Within ML-r²SCAN, triclinic K2NaLiNiI2Cl4 in #2 is found to have a r²SCAN energy gap without spin-orbit interaction of 1.71 eV. RbH3Se2O6 in P-6 was studied in ML-r²SCAN, where its r²SCAN energy gap without spin-orbit interaction equals 4.83 eV.